{"formula": "YLiCs2F6", "sg": "#225", "xc": "ML-DFT (r2SCAN)", "longitudinal sound velocity vL [km/s]": 3.79}
{"formula": "Sc35Mg8Pu5S32", "sg": "#1", "xc": "ML-DFT (r2SCAN)", "longitudinal sound velocity vL [km/s]": 5.90}
{"formula": "Au3BiLa2", "sg": "#166", "xc": "ML-DFT (r2SCAN)", "longitudinal sound velocity vL [km/s]": 3.14}
{"formula": "Ba6Hf4PdPt2S18", "sg": "P212121", "xc": "ML-r2SCAN+rVV10", "longitudinal sound velocity vL [km/s]": 3.88}
{"formula": "SmOCl", "sg": "#62", "xc": "ML-DFT (r2SCAN)", "longitudinal sound velocity vL [km/s]": 4.37}
{"formula": "Mn2V3O8", "sg": "C2/m", "xc": "ML-r2SCAN+U", "longitudinal sound velocity vL [km/s]": 6.85}
{"formula": "Bi2RhBa", "sg": "#122", "xc": "ML-r2SCAN+rVV10", "longitudinal sound velocity vL [km/s]": 2.90}
{"formula": "TaTi3C4", "sg": "#65", "xc": "ML-DFT (r2SCAN)", "longitudinal sound velocity vL [km/s]": 8.81}